Estimated by a model fitted to DFT

Task: estimate the surrogate HSE06 result for Y on In's site next to interstitial Cr in zinc-blende InP [F-43m].
Answer: pair binding energy for neutral defects (positive means attraction) 0.16 eV

Q: What does estimated HSE06 give for vacancy-mediated Ba diffusion on the Hf sublattice in polar orthorhombic hafnia [Pca2_1, No. 29] (net charge -6)?
A: The migration barrier is 3.11 eV.